Rough figures, taken from calculations and perturbed at random

approximate HSE06 gives the nearest-neighbour configuration of a single Sr atom replacing Hf and S at a site normally held by O in monoclinic HfO2 (P21/c) a binding energy of the complex formed via S_O(+2) + Sr_Hf(-2) → S_O–Sr_Hf(0) of 1.66 eV.